Estimates for ideal, clean interfaces

At the ML-predicted r²SCAN+rVV10 level, P42/mnm MoO2(100) on Fd-3m LaPt2(111) shows a W$_{sep}$ of 2.96 J m⁻².

At the ML-predicted r²SCAN+rVV10 level, CuGaSe$_2$(101) (I-42d) deposited on Sr$_2$B$_2$O$_5$(100) (P2$_1$/c) shows a W$_{sep}$ of 1.08 J m⁻².

At the ML-predicted r²SCAN+rVV10 level, P63/mmc Ti(0001) on Pnna GeAsSe(001) (remark: this method failed a lab check: work of separation) shows a W$_{sep}$ of 2.47 J m⁻².

At the ML-predicted r²SCAN+rVV10 level, P63/mmc Ru2B3(10-10) on R-3m PtCoO2(11-20) shows a W$_{sep}$ of 3.03 J m⁻².

According to ML-predicted r²SCAN+rVV10, Mo$_3$Ge(100) (Pm-3n) deposited on NaInSe$_2$(11-20) (R-3m) (remark: this method failed a lab check: work of separation) has a W$_{sep}$ of 1.98 J m⁻².

At the ML-predicted r²SCAN+rVV10 level, LaN(100) (Fm-3m) deposited on BaO$_2$(001) (I4/mmm) shows a W$_{sep}$ of 1.57 J m⁻².

At the ML-predicted r²SCAN+rVV10 level, Ni(100) (Fm-3m) deposited on Ta$_5$Si$_3$(211) (I4/mcm) shows a W$_{sep}$ of 4.84 J m⁻².

At the ML-predicted r²SCAN+rVV10 level, BaSnO$_3$(100) (Pm-3m) deposited on SiSe$_2$(010) (Ibam) shows a W$_{sep}$ of 0.37 J m⁻².